ML-r2SCAN gives Cu1 Mg1 Mn1 O4 in Imma, no. 74 an elastic anisotropy index Aᵁ of 0.92.
ML-r2SCAN predicts that Ba2 C1 F2 N2 in P-3m1, no. 164 has an elastic anisotropy index Aᵁ of 4.8.